Values estimated by a neural network for possibly hypothetical materials (not calculations):

ML-HSE06 predicts that cubic Sn(SeO3)2 (Pa-3, cubic) has a below-gap reflectance of 0.077.

ML-r2SCAN gives hexagonal GdTa7O19 (P-6c2, hexagonal) a below-gap reflectance of 0.148.

ML-HSE06 predicts that tetragonal Ba4YCuHf2O12 (P4/mmm, tetragonal) has a below-gap reflectance of 0.158.

ML-HSE06 gives monoclinic RbHTeOF4 (P21, monoclinic) a below-gap reflectance of 0.0396.

ML-HSE06 gives monoclinic CaP2N4 (Cc, monoclinic) a below-gap reflectance of 0.111.

ML-HSE06 predicts that triclinic BaNiP2O7 (P-1, triclinic) has a below-gap reflectance of 0.0646.

ML-r²SCAN and r²SCAN+rVV10 predicts that ScSe2 (C2/c) has a below-gap reflectance of 0.276.

ML-r²SCAN and r²SCAN+rVV10 gives monoclinic Ba4Te3Se (P2/c, monoclinic) a below-gap reflectance of 0.154.

ML-r²SCAN+U and HSE06 predicts that Mg2FeOsO6 (R3) has a below-gap reflectance of 0.162.

ML-HSE06 gives Cs2ThW3O12 (R-3m) a below-gap reflectance of 0.124.

ML-r2SCAN gives orthorhombic Ba2Ta2O7 (Cmc21, orthorhombic) a below-gap reflectance of 0.120.

ML-r2SCAN gives LiMg3SbSe6 (R-3c) a below-gap reflectance of 0.220.

ML-HSE06 predicts that CsIO4 (I41/a) has a below-gap reflectance of 0.0485.

ML-r²SCAN and r²SCAN+rVV10 predicts that cubic Cs2S2 (P213, cubic) has a below-gap reflectance of 0.081.

ML-HSE06 predicts that triclinic K2CdAs(SH)S3 (P-1, triclinic) has a below-gap reflectance of 0.104.

ML-HSE06 gives TlBa2YCu2O7 (P4/mmm) a below-gap reflectance of 0.143.

ML-HSE06 predicts that monoclinic Tl2Ti5O11 (C2/m, monoclinic) has a below-gap reflectance of 0.142.

ML-HSE06 predicts that alpha-NaFeO2-type KBiSe2 has a below-gap reflectance of 0.230.

ML-HSE06 gives rhombohedral LuInO3 (R-3, rhombohedral) a below-gap reflectance of 0.106.

ML-HSE06 predicts that rhombohedral NaOsF6 (R-3, rhombohedral) has a below-gap reflectance of 0.0362.

ML-HSE06 predicts that rhombohedral LaAu3F12 (R-3c, rhombohedral) has a below-gap reflectance of 0.0492.

ML-r2SCAN predicts that trigonal SrMg2P2 (P-3m1, trigonal) has a below-gap reflectance of 0.199.

ML-HSE06 predicts that tetragonal LaAgOSe (P4/nmm, tetragonal) has a below-gap reflectance of 0.188.

ML-HSE06 gives Ca2Ta2O7 (C2/m) a below-gap reflectance of 0.075.

ML-r2SCAN gives monoclinic SiSnSe2O10 (P21, monoclinic) a below-gap reflectance of 0.069.

ML-HSE06 predicts that monoclinic ScMo2O7Cl (P2/c, monoclinic) has a below-gap reflectance of 0.109.

ML-PBEsol+U predicts that trigonal CaZr2Re2Mo4O20 (P-3, trigonal) has a below-gap reflectance of 0.148.

ML-HSE06 gives tetragonal CsAl2YCa2O7 (P4/mmm, tetragonal) a below-gap reflectance of 0.081.

ML-r2SCAN gives tetragonal SiSn2Ge3S12 (P42/m, tetragonal) a below-gap reflectance of 0.153.

ML-r2SCAN gives trigonal CeThN3H (P3m1, trigonal) a below-gap reflectance of 0.249.

ML-HSE06 predicts that GeLaFeCrO6 (Pc) has a below-gap reflectance of 0.144.

ML-r²SCAN and r²SCAN+rVV10 predicts that Sr2MgP2 (C2/c) has a below-gap reflectance of 0.199.